Surrogate-model predictions

Q: What does ML-estimated r²SCAN+rVV10 give for P63/mmc Lu(10-10) on P21/m ZrS3(001) (remark: this method failed a lab check: work of separation)?
A: The work of separation per unit area is 2.67 J/m2.

Q: What does ML-estimated r²SCAN+rVV10 give for a tetragonal Nb₃Si(110)/CsCl-type NdZn(110) stack?
A: The work of separation per unit area is 2.98 J/m2.